{"formula": "skutterudite Ru4PrP12", "xc": "ML-DFT (r2SCAN)", "elastic tensor component C12 [GPa]": 100}